Estimates, from a fitted model

The standard ML-estimated band gap of ZnRb2Ge3Te8 is 0.99 eV.
The standard ML-estimated band gap of Ca0.93Sr0.07O is 6.59 eV.
The standard ML-estimated band gap of Nb4Tl2Se4O19 is 3.63 eV.
The standard ML-estimated band gap of BiCsO2 is 4.26 eV.
The standard ML-estimated band gap of Ge0.495Si0.495Ti0.02Te is 0.66 eV.
The standard ML-estimated band gap of In4Sr6Sb3As3Se21 is 1.49 eV.
The standard ML-estimated band gap of Zn3.1GaSn1.9O7 is 2.98 eV.
The standard ML-estimated band gap of triclinic SrPdBr4O12 [P1] is 2.08 eV.